Rough figures, taken from calculations and perturbed at random

## 4H-SiC (space group P63mc), one O atom in place of a host C atom directly beside Si on the C sublattice
approximate HSE06 results
neutral binding energy: 1.71 eV